Machine-learning estimates, not calculations

formula & theory & work of separation [J/m²] \\
\hline
Fm-3m Co2FeSi(111) on Fm-3m Co2MnSi(111) & ML-estimated r2SCAN+rVV10 & 6.19 \\